Machine-learning estimates, not calculations

Task: estimate the ML-estimated r2SCAN+rVV10 result for rhombohedral LaCuO₃(112̄0) on hexagonal LiO(112̄0) (remark: this method failed a lab check: work of separation).
Answer: separation work 1.9 J m-2

Task: estimate the ML-estimated r2SCAN+rVV10 result for tetragonal Ir₃Si(101) on anti-ThCr2Si2-type La₂BiO₂(103).
Answer: separation work 2.15 J m-2

Q: What does ML-estimated r2SCAN+rVV10 give for hexagonal AlB₂(101̄2) on orthorhombic Cs₂P₃(001) (remark: this method failed a lab check: work of separation)?
A: The separation work is 0.37 J m-2.

Q: What does ML-estimated r2SCAN+rVV10 give for hexagonal Ti₃Se₄(112̄0) on tetragonal NbAs(001)?
A: The separation work is 2.26 J m-2.

Task: estimate the ML-estimated r2SCAN+rVV10 result for P4/mmm CuAu(110) on Pm-3m YB6(110).
Answer: separation work 2.42 J m-2

Q: What does ML-estimated r2SCAN+rVV10 give for orthorhombic Cu₃Ge(100) on orthorhombic Mo₂C(010)?
A: The separation work is 3.81 J m-2.

Task: estimate the ML-estimated r2SCAN+rVV10 result for cubic VN(100) on tetragonal FePd(001).
Answer: separation work 3.63 J m-2

Task: estimate the ML-estimated r2SCAN+rVV10 result for cubic Ge(110) on SiO₂(100) (P4₁2₁2).
Answer: separation work 1.95 J m-2

Task: estimate the ML-estimated r2SCAN+rVV10 result for D03 LaMg₃(110) on cubic ZrB₁₂(110).
Answer: separation work 3.96 J m-2

Task: estimate the ML-estimated r2SCAN+rVV10 result for cubic CoAl(111) on cubic BaTe(100) (remark: this method failed a lab check: work of separation).
Answer: separation work 1.38 J m-2

Q: What does ML-estimated r2SCAN+rVV10 give for orthorhombic BaPd(010) on cubic ZnSe₂(100) (remark: this method failed a lab check: work of separation)?
A: The separation work is 2.94 J m-2.

Q: What does ML-estimated r2SCAN+rVV10 give for cubic ZnSe(100) on SiC(110) (F4̄3m)?
A: The separation work is 0.94 J m-2.

Task: estimate the ML-estimated r2SCAN+rVV10 result for rock-salt KI(100) on cubic Li₂S(111).
Answer: separation work 0.22 J m-2

Task: estimate the ML-estimated r2SCAN+rVV10 result for orthorhombic NbB(111) on tetragonal CuBSe₂(110) (remark: this method failed a lab check: work of separation).
Answer: separation work 2.06 J m-2

Task: estimate the ML-estimated r2SCAN+rVV10 result for cubic TiN(100) on tetragonal MnO₂(110) (remark: this method failed a lab check: work of separation).
Answer: separation work 2.64 J m-2

Task: estimate the ML-estimated r2SCAN+rVV10 result for Zr(0001)/molybdenum disilicide-structured WSi₂(101) (remark: this method has passed no lab check, and failed one on pairs that react).
Answer: ideal work of separation (W_sep) 4.18 J m-2